Compound	Functional	Remark	Static dielectric constant
amorphous Se-Pb-Te (32 at.% Pb and 3 at.% Te, balance Se)	ML-r2SCAN meta-GGA	a learned potential made the glass	24.8